Estimated by a model fitted to DFT

crystal & symmetry & case & functional & remark & result \\
\hline
4H-SiC & - & complex of boron at a carbon site and niobium substituting for carbon & estimated HSE06 & shallow levels aren't counted & (+2/+1) level measured from the valence band maximum 0.29 eV \\
monoclinic HfO2 & P21/c & As-on-O substitution and the Ca-on-Hf substitution side by side & ML-predicted HSE06 & - & reaction energy gain for As_O(+2) + Ca_Hf(-2) → As_O–Ca_Hf(0) 1.66 eV \\